Surrogate-model predictions

At the ML-predicted HSE06 level, the nearest-neighbour pair of the P-on-Hf substitution and La substituting for Hf in polar orthorhombic HfO2 (remark: shallow levels aren't counted) shows a +2/+1 ionization level above the VBM of 0.55 eV.